Surrogate-model predictions

Within estimated DFT-r2SCAN, Sb_i diffusion in θ-Al2O3 (triply positive) is found to have a migration barrier of 1.41 eV.